Compound & Symmetry & Case & Theory & Remark & Result \\
\hline
La6Bi2OI & Fm-3m, no. 225 & - & ML-r²SCAN+rVV10 & - & compression modulus 62 GPa \\
BaCaZnP2 & Cmc2_1, no. 36 & - & ML-HSE06 hybrid DFT & - & ion-clamped dielectric constant 8 \\
Fe7Sb10O18Cl8(001) & P-1, no. 2 & - & ML-r2SCAN meta-GGA & - & valence band maximum below the vacuum level 4.3 eV \\
K6TeO6(10-11) & R-3, no. 148 & from the bulk band edges & ML-r2SCAN meta-GGA & - & valence band maximum below the vacuum level 2.8 eV \\
Tl4MgI6 & P4/mnc, no. 128 & neutral I-site vacancy (V_I), I-rich & ML-r²SCAN+rVV10 & - & formation energy E_f 2.7 eV \\
lithium sulphide & Fm-3m, no. 225 & Li vacancy diffusion, ion charge: 1, path: the easiest & ML-r²SCAN on a learned potential's paths & - & migration barrier E_m 0.5 eV \\
Na2CeMnCl8 & P2/m & (001) surface, from the bulk band edges & ML-r²SCAN+U+rVV10 & - & valence band maximum below the vacuum level 7.1 eV \\
HgCd2SeS2 & Cmc21 & interstitial H & ML-r²SCAN+rVV10 with HSE06 band edges & further charges may be stable & (+1/0) CTL above the VBM 1.4 eV \\
CdSb4S4 & P-3m1, no. 164 & - & ML-r2SCAN meta-GGA & - & ΔH_f -0.3 eV/atom \\
P21/c ZrO2(11-1) on P-31m BaSb2O6(10-11) & - & - & ML-r²SCAN+rVV10 with HSE06 band edges & - & VBO (ZrO2 − BaSb2O6) 0.9 eV \\
BaAuSF & Cmme & Rb on Ba's site & ML-r²SCAN with HSE06 band edges & further charges may be stable & acceptor ionization energy (0/-1) 0.0 eV \\
amorphous Ti38Pt35Hf27 oxide & - & - & ML-r²SCAN+rVV10 & a learned potential made the glass & ΔE_f -2.8 eV/atom \\
amorphous Si88Ni12 oxynitride with 6% N & - & - & ML-r²SCAN with HSE06's shift & a learned potential made the glass; this method failed a lab check & predicted Tauc gap energy E_T 5.5 eV \\
CdBeSi2N4 & I-4, no. 82 & - & ML-HSE06 hybrid DFT & - & ΔH_f -0.8 eV/atom \\
CdSi2In2O8 & P-1 & (001) surface, from the bulk band edges & ML-HSE06 hybrid DFT & - & valence band maximum below the vacuum level 8.3 eV \\
NaMg2GeBiPb3 & P-1 & - & ML-r2SCAN meta-GGA & - & predicted energy band gap 0.0 eV \\